# Approximate values from a learned model for known or invented materials

We ran ML-r2SCAN+U on Cs$_{3}$O$_{5}$F$_{3}$ (Cc, No. 9) and found that its estimated bandgap volume deformation potential α$_{V}$ is 0.6 eV. We ran ML-r2SCAN+rVV10 on C$_{7}$H$_{7}$PdBr$_{2}$ (I4$_{1}$/acd, No. 142) and found that its estimated bandgap volume deformation potential α$_{V}$ is 0.9 eV. We ran ML-r2SCAN+U on BaTi$_{2}$Pb$_{3}$O$_{8}$ (I$\bar{4}$m2, No. 119) and found that its estimated bandgap volume deformation potential α$_{V}$ is 2.0 eV. We ran ML-DFT (r2SCAN) on CaNb$_{2}$BiO$_{4}$F$_{7}$ (C2/m, No. 12) and found that its estimated bandgap volume deformation potential α$_{V}$ is 0.7 eV. When Mg3P11 (Cm) is calculated with ML-DFT (r2SCAN), the estimated bandgap volume deformation potential α$_{V}$ is 1.4 eV. When LiMgAlS$_{3}$ (Cc, No. 9) is calculated with ML-DFT (r2SCAN), the estimated bandgap volume deformation potential α$_{V}$ is -3.0 eV. When Ba$_{3}$Sr$_{4}$BeTeO$_{11}$ (Pm, No. 6) is calculated with ML-DFT (r2SCAN), the estimated bandgap volume deformation potential α$_{V}$ is -5.0 eV. We ran ML-DFT (r2SCAN) on RuSSe (P2$_{1}$3, No. 198) and found that its estimated bandgap volume deformation potential α$_{V}$ is 0.6 eV. When Cs2SrNi5F14 (P-1) is calculated with ML-r2SCAN+U, the estimated bandgap volume deformation potential α$_{V}$ is -0.1 eV. We ran ML-DFT (r2SCAN) on Y2MgIrO6 (P21) and found that its estimated bandgap volume deformation potential α$_{V}$ is 0.8 eV. We ran ML-DFT (r2SCAN) on Rb2Y2Ag2IrO7 (P-1) and found that its estimated bandgap volume deformation potential α$_{V}$ is 0.6 eV. When KBeScTe3 (Cmcm) is calculated with ML-r2SCAN+rVV10, the estimated bandgap volume deformation potential α$_{V}$ is 1.7 eV. When Ba4PdO6 (R-3c) is calculated with ML-DFT (r2SCAN), the estimated bandgap volume deformation potential α$_{V}$ is -0.3 eV. When Ba$_{2}$V$_{2}$OS$_{2}$F$_{2}$ (I4/mmm, No. 139) is calculated with ML-DFT (r2SCAN), the estimated bandgap volume deformation potential α$_{V}$ is 1.5 eV. When PTeO4 (P21/c) is calculated with ML-DFT (r2SCAN), the estimated bandgap volume deformation potential α$_{V}$ is -0.7 eV. We ran ML-r2SCAN+rVV10 on Cs$_{3}$SbTe$_{3}$ (P2$_{1}$3, No. 198) and found that its estimated bandgap volume deformation potential α$_{V}$ is 0.3 eV.